Machine-learning estimates, not calculations

surrogate r2SCAN+rVV10 predicts that NbO(100) deposited on SrN<sub>6</sub>(001) (remark: this method failed a lab check: work of separation) has a W<sub>sep</sub> of 1.66 J/m^2. surrogate r2SCAN+rVV10 predicts that Ni(111) deposited on ZrC(110) (remark: this method has passed no lab check, and failed one on pairs that react) has a W<sub>sep</sub> of 4.45 J/m^2.